Machine-learning estimates, not calculations

Q: What does estimated HSE06 give for interstitial Fe next to interstitial Na in bixbyite In2O3 (Ia-3) (remark: shallow levels aren't counted)?
A: The +4/+3 thermodynamic level (from VBM) is 0.45 eV.

Q: What does ML-estimated HSE06 give for a complex of a Re_Hf substitution and a Li_i interstitial in monoclinic HfO2 (remark: shallow levels aren't counted)?
A: The +4/+3 ionization level above the VBM is 1.77 eV.

Task: estimate the ML-HSE06 result for a complex of an indium atom occupying a gallium site and silicon substituting for oxygen in beta-Ga2O3 (remark: shallow levels aren't counted).
Answer: energy of the +2/0 transition above the valence band top 2.5 eV

Task: estimate the ML-predicted HSE06 result for the nearest-neighbour configuration of the As_Zr substitutional defect and one Ge atom in place of a host Zr atom in monoclinic ZrO2 (P21/c) (remark: shallow levels aren't counted).
Answer: energy of the -1/-3 transition above the valence band top 3.86 eV

Task: estimate the surrogate HSE06 result for the first-neighbour pair formed by a single Ge atom replacing Al and one Li atom in an interstitial position in sapphire (Al2O3) (remark: shallow levels aren't counted).
Answer: energy of the -1/-2 transition above the valence band top 7.14 eV

Task: estimate the surrogate HSE06 result for As on Si's site next to Zn on Si's site in α-quartz SiO2 (P3221) (remark: shallow levels aren't counted).
Answer: ε(0/-1) referenced to the valence band edge 1.86 eV